Machine-learning estimates for real and hypothetical materials (not simulated directly):

hexagonal YScSi$_{4}$CN$_{6}$ (space group #186) by ML-r2SCAN, of the electrons alone, at long wavelengths => birefringence Δn 0.040
triclinic MgMnSi$_{2}$S$_{6}$ (space group #1) by ML-r2SCAN+U and HSE06 => birefringence Δn 0.090
triclinic LaNb$_{7}$Al$_{8}$O$_{31}$ (space group #2) by ML-HSE06 hybrid DFT => birefringence Δn 0.072
Ba3CaIrO6 (space group R-3c) by ML-PBEsol+U => birefringence Δn 0.108
rhombohedral Cu$_{3}$TeO$_{3}$Br (space group #160) by ML-HSE06 hybrid DFT => birefringence Δn 0.141
CrAs3(PO4)6 (space group R3) by ML-r2SCAN+U and HSE06 => birefringence Δn 0.014
Ga4C3 (space group R-3m) by ML-r2SCAN meta-GGA => birefringence Δn 0.332
K2CoF6 (space group Fm-3m) by ML-r2SCAN+U and HSE06 => birefringence Δn 0.000